Machine-learning estimates, not calculations

{"compound": "monoclinic Ga2O3", "system": "defect pair of nickel substituting for gallium and magnesium substituting for gallium", "method": "surrogate HSE", "binding energy (positive if bound) for Mg_Ga[0] + Ni_Ga[+] ⇌ (Mg_Ga-Ni_Ga)[+] [eV]": 0.4}
{"compound": "4H-SiC", "system": "defect pair of gallium substituting for carbon and bismuth substituting for carbon", "method": "ML-HSE", "binding energy (positive if bound) for Bi_C[-] + Ga_C[-] ⇌ (Bi_C-Ga_C)[2-] [eV]": -0.11}
{"compound": "monoclinic HfO2", "space_group": "P2_1/c, no. 14", "system": "defect pair of niobium substituting for hafnium and fluorine substituting for oxygen", "method": "estimated HSE", "binding energy (positive if bound) for neutral pair from neutral constituents [eV]": 1.45}
{"compound": "alpha-quartz GeO2", "system": "defect pair of antimony substituting for germanium and sulfur substituting for oxygen", "method": "estimated HSE", "binding energy (positive if bound) for S_O[0] + Sb_Ge[+] ⇌ (S_O-Sb_Ge)[+] [eV]": 0.3}
{"compound": "wurtzite AlN", "system": "defect pair of strontium substituting for aluminum and beryllium substituting for aluminum", "method": "ML-estimated HSE", "binding energy (positive if bound) for Be_Al[0] + Sr_Al[+] ⇌ (Be_Al-Sr_Al)[+] [eV]": 1.14}
{"compound": "α-Al2O3", "space_group": "R-3c", "system": "W on Al's site next to interstitial Cr", "method": "ML-HSE", "binding energy (positive if bound) for W_Al[0] + Cr_i[0] ⇌ (W_Al-Cr_i)[0] [eV]": 1.59}
{"compound": "monoclinic ZrO2", "system": "defect pair of beryllium at an interstitial site and cadmium substituting for zirconium", "method": "ML-estimated HSE", "binding energy (positive if bound) for Cd_Zr[0] + Be_i[2+] ⇌ (Cd_Zr-Be_i)[2+] [eV]": 0.53}